Neural-network predictions for materials that may not exist (not calculations)

Ho2TeO6 (P321), at 300 K; ML-DFT-r2SCAN; lattice component of thermal diffusivity: 2.1 mm²/s
Ni11V8O32 (P-1), at 300 K; ML-r²SCAN+U; lattice component of thermal diffusivity: 1.8 mm²/s
Ga4PSeS2N (P-4, tetragonal), at 300 kelvin; ML-DFT-r2SCAN; lattice component of thermal diffusivity: 9 mm²/s
K6MnSi2O8 (P-1), at 300 K; ML-DFT-r2SCAN; lattice component of thermal diffusivity: 0.5 mm²/s
Ba4Eu2Mn3Si6O21 (P-1), at 300 K; ML-r²SCAN+U; lattice component of thermal diffusivity: 0.8 mm²/s
Co9Cu3Po2O20 (P-4, tetragonal), at 300 kelvin; ML-r²SCAN+U; lattice component of thermal diffusivity: 2.6 mm²/s
YbScO3 (R-3c, rhombohedral), at 300 kelvin; ML-DFT-r2SCAN; lattice component of thermal diffusivity: 2.6 mm²/s
Ca2P2O6 (P2_1/c, monoclinic), at 300 kelvin; ML-DFT-r2SCAN; lattice component of thermal diffusivity: 1.9 mm²/s
Mg4BeO5 (P3m1, trigonal), at 300 kelvin; ML-DFT-r2SCAN; lattice component of thermal diffusivity: 11 mm²/s
Cu2(NO3)4·5H2O (C2/c, monoclinic), at 300 kelvin; ML-r²SCAN+U; lattice component of thermal diffusivity: 0.7 mm²/s
BiTeS4 (P1, triclinic), at 300 kelvin; ML-DFT-r2SCAN; lattice component of thermal diffusivity: 0.5 mm²/s
K4Ti5O12 (P-3m1), at 300 K; ML-DFT-r2SCAN; lattice component of thermal diffusivity: 1.1 mm²/s